Machine-learning estimates, not calculations

Formula	Method	Remark	Work of separation per unit area [J m⁻²]
Ga2AsP(100) (P-4m2) [zincblende (110)] covered by ZrTe2(0001) (P-3m1)	estimated r2SCAN+rVV10	this method failed a lab check: work of separation	0.25
Co2AlSi2(11-20) (P-3m1) covered by LaSn3(110) (Pm-3m)	estimated r2SCAN+rVV10	-	1.95